# Neural-network predictions for materials that may not exist

MgI2 (0001)/tetragonal BaTiO3 (210)
functional: ML-r2SCAN+rVV10 with HSE06 band edges
barrier height for holes going from MgI2 to BaTiO3: -0.69 eV

As39Ge16Se45 glass
functional: ML-DFT (r2SCAN)
remark: a learned potential made the glass
εs: 11.2